These calculated values have been blurred a little, so none is exact.

Our approximate HSE06 hybrid DFT estimate of the association energy (positive if bound) for neutral defects for Mg on the Ga site complexed with Mn on the Ga site (Mg_Ga–Mn_Ga) in GaN is 1.11 eV.
In this work, the association energy (positive if bound) for neutral defects for Si on the Hf site complexed with Sr on the Hf site (Si_Hf–Sr_Hf) in HfO2 (Pca21, No. 29) (remark: the host may rearrange around Si_Hf–Sr_Hf(0)) at the approximate HSE06 hybrid DFT level is 1.44 eV.
The approximate HSE06 hybrid DFT prediction for the association energy (positive if bound) for neutral defects of Fe on the Ga site complexed with In on the Ga site (Fe_Ga–In_Ga) in GaN is -0.1 eV.
If you need the association energy (positive if bound) for neutral defects for substitutional O complexed with substitutional Sn (O_C–Sn_C) in cubic diamond (C), approximate HSE06 hybrid DFT gives about 3.02 eV.
Within approximate HSE06 hybrid DFT, the association energy (positive if bound) for neutral defects for Ca on the Al site complexed with Hf on the Al site (Ca_Al–Hf_Al) in corundum (Al2O3) comes to 6.89 eV.
Applied to an aluminum–nitrogen divacancy (V_Al–V_N) in AlN (remark: v_Al can rearrange into a lower defect), approximate HSE06 hybrid DFT gives the association energy (positive if bound) for neutral defects as 4.91 eV.
For Ca on the Hf site complexed with Ca on the Hf site (Ca_Hf–Ca_Hf) in baddeleyite-type HfO2 (remark: the host may rearrange around Ca_Hf–Ca_Hf(0); the host may rearrange around Ca_Hf(0)), the association energy (positive if bound) for neutral defects at the approximate HSE06 hybrid DFT level of theory is about 0.35 eV.
Q: What is the approximate HSE06 hybrid DFT association energy (positive if bound) for neutral defects for Al on the Mg site complexed with B on the Mg site (Al_Mg–B_Mg) in MgO (remark: Al_Mg–B_Mg can rearrange into a lower defect)? A: about 1.23 eV.
Result for Sr on the Zr site complexed with a F interstitial (Sr_Zr–F_i) in monoclinic ZrO2 (remark: Sr_Zr–F_i(0) can rearrange into a lower defect; the host may rearrange around Sr_Zr–F_i(0); Sr_Zr–F_i can rearrange into a lower defect; the host may rearrange around Sr_Zr(0); the host may rearrange around F_i(0); F_i can rearrange into a lower defect), approximate HSE06 hybrid DFT level, association energy (positive if bound) for neutral defects: 1.6 eV.
